{"formula": "Zr2Zn3N10O28", "sg": "P-1, triclinic", "xc": "ML-r2SCAN+rVV10", "effective mass of a hole (m*h) [m₀]": 8}